compound  space group  system  method  work function [eV]
(01-12)-oriented Al1 Sb2 Te4 surface  R-3m  -  ML-r2SCAN+rVV10  4.49
(100)-oriented Fe3 Ga1 surface  Fm-3m  -  ML-r2SCAN meta-GGA  4.10
(021)-oriented Ir1 Mn5 surface  Cmmm  -  ML-r2SCAN meta-GGA  3.74
(10-1)-oriented O6 Sm1 Ti4 surface  C2/m  -  ML-r2SCAN meta-GGA  2.31
(10-10)-oriented Pd1 U1 Zr1 surface  P63/mmc  -  ML-r2SCAN meta-GGA  3.46
(12-32)-oriented Co1 Fe3 Sc2 surface  R-3m  -  ML-r2SCAN meta-GGA  3.56
(001)-oriented Bi1 Co1 Sc1 surface  Pnma  -  ML-r2SCAN meta-GGA  3.60
Ni8Zn2Si  Cmmm  (010) surface  ML-r2SCAN meta-GGA  4.64
(111)-oriented C9 Ir4 Li2 Pt4 Zn2 surface  P4/nmm  -  ML-r2SCAN meta-GGA  4.72
(0001)-oriented B6 Hf2 Si2 Y1 surface  P-3m1  -  ML-DFT (PBEsol)  4.70
Pd3TiSe4  P-43m  (100) surface  ML-r2SCAN+rVV10  5.07
(001)-oriented Nb1 Se6 V1 surface  P21/m  -  ML-r2SCAN meta-GGA  5.05
Ti9ZnIn2Fe12  R-3m  (01-15) surface  ML-r2SCAN meta-GGA  3.87
(100)-oriented Ga1 Ti1 surface  Pm-3m  -  ML-r2SCAN meta-GGA  4.34
(001)-oriented P1 Pt8 Te7 surface  P-4m2  -  ML-r2SCAN meta-GGA  4.74
InThAsS  P4/nmm  (101) surface  ML-r2SCAN meta-GGA  4.02